Values estimated by a neural network for known or invented materials (not first-principles results)

According to ML-r2SCAN, Sn in Cu at 400 K has a grain-boundary segregation free energy ΔG$_{seg}$ of -0.63 eV.
At the ML-r²SCAN on a learned potential's paths level, Hf vacancy (V$_{\mathrm{Hf}}$) diffusion in Hf$_{2}$Si [No. 140] (path: the easiest) shows a migration barrier E$_{m}$ of 2.21 eV.
According to ML-r2SCAN, the (111) Ho$_{3}$Ag$_{3}$SnSi$_{2}$ surface [No. 62] has a work function Φ of 3.72 eV.
According to ML-r2SCAN, the (10-10) Zr$_{2}$PtAs$_{2}$ surface [No. 189] has a work function Φ of 4.32 eV.